Neural-network predictions for possibly hypothetical materials (not calculations)

We ran ML-r2SCAN+rVV10 on monoclinic ZnC8O4F4·4H2O (P21/m) and found that its shear modulus is 12 GPa.
When crystalline AlCr on amorphous ZrO2 is calculated with ML-r2SCAN (remark: a learned potential made the glass), the unrelaxed work of separation is 2.7 J/m².
When monoclinic Ca3MgO16Sr8 (Pm) is calculated with ML-r2SCAN, the shear modulus is 48 GPa.
We ran ML-HSE06 on rhombohedral Cu8S6Sn (R-3m) and found that its formation energy is -0.2 eV per atom.